Please note that all values here are machine-learned estimates of the indicated method's results, not actual calculations or measurements. Some random noise has been added.

We report the ML-estimated HSE06 binding energy of the complex (neutral defects, > 0 is attractive) for the germanium–tantalum complex (Ge_In–Ta_i) in bixbyite In2O3 as 0.5 eV.
Going by ML-estimated HSE06, the defect-pair binding energy for a defect pair in WSe$_{2}$ monolayer with Ca at a site normally held by W next to an extra Cr atom on the monolayer (remark: all defects neutral) should be 1.6 eV.
Note on a pair made of a H interstitial defect and a Li interstitial defect in fluorite calcium fluoride: pairing energy (energy cost of separating the pair) for neutral pair from neutral constituents with ML-estimated HSE06 is 0.92 eV.
Using ML-estimated HSE06, we find that the pairing energy (neutral defects, energy cost of separating the pair) for the vacancy–Sc complex (V_O–Sc_N) in sinoite (N2OSi2) is 3.03 eV.
Question: For the defect formed when an empty Se lattice site captures an extra Au atom on the monolayer in MoSe$_{2}$ monolayer, what is the neutral binding energy (referenced to the two isolated neutral defects, positive if pairing is favoured) in ML-estimated HSE06? Answer: 3.3 eV.
According to ML-estimated HSE06, the binding energy (positive if they attract) (between neutral defects) for the Hf_i-In_Ga associate in GaSb (gallium antimonide) equals 0.4 eV.
The ML-estimated HSE06 number for the binding energy (energy released on pairing) for neutral pair from neutral constituents of a complex of an oxygen vacancy defect and antimony at the oxygen position (Vac_O–Sb_O) in A-La₂O₃ is 3.60 eV.
Q: What is the ML-estimated HSE06 binding energy (positive if they attract) (between neutral defects) for a substitutional O impurity at the C site neighboring a substitutional Be impurity at the Si site in 3C-carborundum (No. 216)? A: about 4.1 eV.
The ML-estimated HSE06 prediction for the complex binding energy for neutral defects (> 0 is attractive) of Al on Si's site next to Sb on N's site in beta-Si3N4 (P63/m) is 1.8 eV.
Checked the ML-estimated HSE06 binding energy (positive if they attract) (between neutral defects) for the S_O–Sb_O center in baddeleyite (ZrO2) and got 0.5 eV.
Next is Pt on Hf's site next to Sr on Hf's site in HfSiO4 (I41/amd), where ML-estimated HSE06 puts the binding energy (positive if they attract) (between neutral defects) at 1.2 eV.
The ML-estimated HSE06 prediction for the binding energy (positive if they attract) (between neutral defects) of a complex of the Na interstitial and Zn-site Sb (Na(i)–Sb(Zn)) in zinc-blende ZnS (#216) is about 1.02 eV.
The short answer is that the ML-estimated HSE06 pair binding energy (positive = bound) for neutral defects for a pair made of Li substituting for Ca and the O interstitial in fluorite calcium difluoride is 1.9 eV.
Checked the ML-estimated HSE06 Eb for neutral defects (positive if bound) for a Na–H defect pair (Na_i–H_Te) in cubic ZnTe and got 1.51 eV.
The ML-estimated HSE06 binding energy (positive if they attract) (between neutral defects) for Cr on Al's site next to H on O's site in α-Al2O3 (R-3c) is about 0.57 eV.
